# Surrogate-model predictions for real and hypothetical materials

| Formula | Space group | Case | Functional | Remark | Result |
|---|---|---|---|---|---|
| Ir(111) on a rock salt-structured LiCl(001) substrate | - | - | ML-r2SCAN+rVV10 with HSE06 band edges | - | n-type barrier height 4.62 eV |
| Mg2CoTa2O8 | C2/c | (100) surface, from the bulk band edges | ML-DFT-HSE06 | - | ionisation energy 5.78 eV |
| monoclinic B8 I9 O3 | P21/c, No. 14 | - | ML-r2SCAN+rVV10 | - | effective mass of a hole (m*h) 2.89 m_e |
| Co(0001) [P63/mmc]/Rb2PtS2(011) [Immm] interface | - | - | ML-r2SCAN+rVV10 | this method failed a lab check | ideal work of separation 0.82 J/m2 |
| triclinic Ge5 Si11 | P1, No. 1 | Si interstitial migration, ion charge: 2, path: the easiest | ML-HSE06 on a learned potential's paths | - | migration energy 0.53 eV |
| interface between AlRe and amorphous Al2O3 | - | - | ML-DFT-r2SCAN | a learned potential made the glass; this method failed a lab check | gate electrode EWF 3.82 eV |
| BaHf0.75Ti0.25O3/Sr0.5Ca0.5ZrO3 interface, coherently strained to (001)-oriented LaScO3 | - | - | an ML model of a dielectric-dependent hybrid with spin–orbit coupling | this method failed a lab check | band offset CBM(second layer) − CBM(first layer) 1.21 eV |
| orthorhombic gallium orthoniobate | Cmmm, No. 65 | - | ML-r2SCAN, over all directions | - | conduction-band effective mass 0.61 m_e |
| orthorhombic Co3 Cu1 Ge12 La3 Mn1 | Pmmn, No. 59 | - | ML-DFT-r2SCAN | - | room-temperature resistivity 80 micro-ohm cm |
| orthorhombic disodium manganate | Pnma, No. 62 | - | ML-r2SCAN+U | - | formation energy -1.63 eV/atom |
| tetragonal sodium bismuth tetrafluoride | I41/amd, No. 141 | (1 1 2) facet | ML-DFT-r2SCAN | - | ionisation energy 7.73 eV |
| calcium ferrite-type strontium scandate | - | F atom occupying an O lattice site | ML-r2SCAN with HSE06 band edges | further charges may be stable | (0/-1) defect level above the top of the valence band 5.28 eV |
| orthorhombic Au2 Li1 Si1 | Cmmm, No. 65 | - | ML-DFT-r2SCAN | - | ωp 6.20 eV |
| monoclinic Rb2 Te4 Tl1 U1 | P2/m, No. 10 | - | ML-r2SCAN+rVV10 | without LO-TO splitting | top zone-centre optical mode 159 cm^-1 |
| Y2Co2Se5 | Cm | interstitial Te | an ML model of the study of a defect (r2SCAN+rVV10, against HSE06's band edges) | further charges may be stable | E_f(defect) at EF = (EV + EC)/2 for the most favorable chemical potentials 1.91 eV |
| K3AlBi2B2O9 | C2 | - | ML-DFT-r2SCAN | - | r2SCAN high-frequency relative permittivity 3.14 |
| tetragonal Ag1 Ni2 O12 Pb2 V3 | I41/acd, No. 142 | - | ML-r2SCAN+U | - | bulk modulus B0 110 GPa |
| β-silver gallate | - | (0 1 1) facet, from the bulk band edges | ML-DFT-r2SCAN | - | ionisation energy 6.30 eV |
| Nb2In2Br3Cl9 | Fm-3m | (110) surface, from the bulk band edges | ML-DFT-r2SCAN | - | ionisation energy 6.55 eV |
| cubic Ge1 Ni1 | Pm-3m, No. 221 | interchange of one Ni atom and one Ge atom, charge: 0 | ML-DFT-r2SCAN | - | site-exchange energy for two neighboring atoms 0.98 eV |
| trigonal Ag3 Bi3 C4 S11 | P-3m1, No. 164 | - | ML-DFT-HSE06 | - | estimated Eg 1.40 eV |
| (Al2O3)0.3(Y2O3)0.238(SiO2)0.385(TiO2)0.077 glass | - | - | ML-DFT-r2SCAN | a learned potential made the glass | estimated E_gap (incl. tail states) 3.62 eV |
| amorphous Sn22Te56Se22 | - | - | ML-DFT-r2SCAN | a learned potential made the glass | low-frequency dielectric constant 30.4 |
| (SiO2)0.616(Ta2O5)0.163(SrO)0.221 glass | - | - | ML-DFT-r2SCAN | a learned potential made the glass | energy of formation (E_form) -3.03 eV/atom |